Estimated by a model fitted to DFT

[ML-estimated r2SCAN+rVV10] film of WC(10-10) on BiCuS2(001) (remark: this method failed a lab check: work of separation): work of separation = 1.28 J/m²
[ML-estimated r2SCAN+rVV10] P-3m1 Ta2C(0001) on R-3c PrAlO3(11-20) (remark: this method failed a lab check: work of separation): work of separation = 2.43 J/m²
[ML-estimated r2SCAN+rVV10] film of MgSe2(110) on BeSe(110): work of separation = 0.52 J/m²
[ML-estimated r2SCAN+rVV10] R3m RbIO3(11-20) on Fm-3m PbSe(100): work of separation = 0.42 J/m²
[ML-estimated r2SCAN+rVV10] P4/mmm NbRu(101) on I-42d AgAlTe2(101) (remark: this method failed a lab check: work of separation): work of separation = 2.06 J/m²
[ML-estimated r2SCAN+rVV10] film of Ba3V2O8(0001) on Er2O2Se(0001): work of separation = 0.5 J/m²
[ML-estimated r2SCAN+rVV10] film of Bi4Se3(0001) on tetragonal YSi2(103): work of separation = 0.54 J/m²
[ML-estimated r2SCAN+rVV10] film of CaI2(0001) on Ca4As2O(001): work of separation = 0.19 J/m²